## tetragonal Zn3Ga12Sb4Te3P8 [I-4, tetragonal]
ML-DD-r2SCANH with spin-orbit coupling results
excess of the least direct gap over the band gap by DD-r2SCANH: 0.020 eV

## Ca2GeO4 [Pnma], (110) surface
ML-r2SCAN results
filled surface states above valence top: 1.60 eV

## tetragonal V4AlSn [P4/mmm, tetragonal]
ML-r2SCAN results
least unscreened plasma energy over polarisations: 1.08 eV

## Sc4CoNi2Pd [R-3m]
ML-r2SCAN results
rms Fermi velocity: 4.28 ×10⁵ m/s

## tetragonal Na2SrGeS4 [I-42m, tetragonal], T = 300 K
ML-r2SCAN results
lattice thermal diffusivity: 0.78 mm²/s

## orthorhombic Ta4CdRu4W3C5 [Amm2, orthorhombic]
ML-r2SCAN results
Young's modulus: 353 GPa

## α-Zr(SO4)2
ML-r2SCAN results
r2SCAN gap without the coupling: 4.29 eV

## tetragonal AgHg2BSe4 [I-4, tetragonal], neutral boron vacancy
ML-r2SCAN+rVV10 results
change of the net moment by a vacancy: 0.004 μB

## monoclinic FeSbAs [P21/c, monoclinic]
ML-r2SCAN results
volume: 18.0 Å³/atom

## monoclinic MnHSeO3 [P21/c, monoclinic]
ML-r2SCAN+U+rVV10 results
distance to the next conduction band of its spin: 0.01 eV

## orthorhombic La2Pt2Ge [Immm, orthorhombic]
ML-r2SCAN results
resistivity times mean free path along worst axis: 44.4 ×10⁻¹⁶ Ω m²

## tetragonal ordered CuTe0.5S0.5 [P-4m2, tetragonal]
ML-r2SCAN results
rms Fermi velocity: 5.17 ×10⁵ m/s

## orthorhombic V6MoMn [Cmmm, orthorhombic]
ML-r2SCAN results
interband ε2 (3 eV): 23.0

## tetragonal Ag2AlBO4 [I-4, tetragonal]
ML-r2SCAN results
largest shear d: 9.8 pC/N

## monoclinic Se15H9F3O2 [P21, monoclinic]
ML-r2SCAN + SOC results
conduction spin splitting: 4.1 meV

## a-Se-Ag-Ga (15 at.% Ag and 10 at.% Ga, balance Se)
ML-r2SCAN+rVV10 results
remark: a learned potential made the glass
mean coordination: 3.1